crystal  space group  method  plasma frequency [eV]
AgPrAsP  Pnma  ML-r2SCAN+rVV10  1.72
InNb₃Ta₂  P4/mmm  ML-DFT-r2SCAN  4.41